Estimates, from a fitted model

Columns: ML-estimated average atomic volume [Å³]; ML-estimated thermal conductivity [W/(m K)]; ML-estimated Debye temperature [K]
Co3PrSi 14.8, 11, 340
ScGe2Fe2 15.0, 6.9, 400
OsC4IO4 19.7, 3.9, 180
Ni7O21Sr8 12.3, 2.2, 390
La10In5Br4 31, 7.3, 190
Pd2Yb 17.7, 20, 210
Ti5As4 16.4, 5.2, 410
Al4V2Er 16.7, 21, 490
Mg2Rb3SbO6 15.2, 1.7, 360
SnRbAs2Cl11 29, 0.57, 150
InAs3O9 13.6, 5.3, 360
NaSrAl0.96Ga0.04F6 13.5, 2.4, 400
Co3N 9.9, 6.7, 430
NiGdH3SeO7 10.8, 1.8, 370
Hf2Se3 22, 7.6, 240
CuH8C2S2P2O4 11.3, 1.7, 310
AuGe3Nd2 22, 9, 270
P2Mo3Mg15O15 11.3, 4.1, 660
Rb1.87Cs0.13TeBr6 35, 0.45, 130
Ga6MnSc4Si6 16.4, 18, 430
K2Ca2P2O7F2 14.2, 1.7, 450
ZnB16H24Br4O2 11.7, 1.8, 250
PbLi2 19.3, 22, 200
AgCdS2O8 13.0, 2.4, 310